| formula | symmetry | functional | valence-band separation Ev1 − Ev2 within the VBM spin channel [eV] |
|---|---|---|---|
| nickel indium plutonium oxide NiInPuO₆ | P3̄1c, trigonal | ML-r²SCAN+U | 0.002 |
| CuTeCl₅ | Fmm2, orthorhombic | ML-r²SCAN+U+rVV10 | 0.041 |
| gadolinium molybdenum oxide Gd₅Mo₂O₁₂ | Amm2, orthorhombic | ML-r²SCAN+U | 0.592 |
| ZnMn₃Sn₂(VO₄)₆ | P1, triclinic | ML-r²SCAN+U | 0.415 |
| mercury vanadium oxide Hg₂VO₄ | P2₁/c, monoclinic | ML-r²SCAN+U | 0.013 |
| gadolinium cobalt aluminum oxide Gd₈CoAl₇O₂₄ | P1̄, triclinic | ML-r2SCAN | 0.016 |
| Cu[B(OH)4]Br | P4/n | ML-r2SCAN | 0.011 |
| Ca2AgCuF8 | P-1 | ML-r2SCAN | 0.173 |
| PdCoSiO₄ | Cmcm, orthorhombic | ML-r²SCAN+U | 0.031 |
| lithium strontium molybdenum oxide LiSr₃MoO₆ | C2/c, monoclinic | ML-r2SCAN | 0.000 |
| yttrium palladium chromium oxide YPdCrO₆ | P3̄1c, trigonal | ML-r2SCAN | 0.003 |
| Ba2Ni2Te4S11Br2 | P-1 | ML-r2SCAN | 0.042 |
| copper indium hafnium telluride CuInHfTe₃ | P2₁/m, monoclinic | ML-r²SCAN+rVV10 | 0.051 |
| SrCuGeAu₄O₁₀ | P1̄, triclinic | ML-r2SCAN | 0.293 |
| BaMn(SeO₄)₂ | P3̄1m, trigonal | ML-r²SCAN+U | 0.042 |
| Na2PuV2Cr2O11 | I-4c2 | ML-r2SCAN | 0.021 |
| SrNi(MnO₃)₂ | C2/c, monoclinic | ML-r2SCAN | 0.075 |
| sodium neptunium sulfide Na₄NpS₄ | Pnma, orthorhombic | ML-r²SCAN+rVV10 | 0.002 |
| CoIO₄Cl | P1̄, triclinic | ML-r²SCAN+U+rVV10 | 0.017 |
| sodium vanadium fluoride Na₂VF₆ | C2/m, monoclinic | ML-r²SCAN+U | 2.165 |
| SFeP₄O₁₂ | C2/c, monoclinic | ML-r²SCAN+U | 0.006 |
| Ca5MnO6 | C2/m | ML-r²SCAN+U | 0.000 |
| MnPH6C7N7O2 | P-1 | ML-r²SCAN+rVV10 | 0.083 |
| K4U3TaN8 | R-3m | ML-r2SCAN | 0.101 |
| sodium protactinium chromium chloride Na₂Pa₄Cr₃Cl₁₂ | C2/m, monoclinic | ML-r²SCAN+U+rVV10 | 0.054 |
| scandium indium copper fluoride ScInCuF₆ | C2, monoclinic | ML-r²SCAN+U | 0.638 |
| CsCrP₂Se₅S₂ | C2, monoclinic | ML-r²SCAN+rVV10 | 0.032 |
| Ag₂MgMnTi₂O₈ | P2₁/c, monoclinic | ML-r²SCAN+U | 0.004 |
| rubidium thallium plutonium bromide RbTlPu₂Br₈ | P2/m, monoclinic | ML-r²SCAN+rVV10 | 0.047 |
| Mg2CoB3O12 | P-1 | ML-r²SCAN+U | 0.084 |
| NiClF | P4₁2₁2, tetragonal | ML-r²SCAN+U | 0.011 |
| C₃₀H₂₆CuBr₄O₄ | P1̄, triclinic | ML-r²SCAN+rVV10 | 0.359 |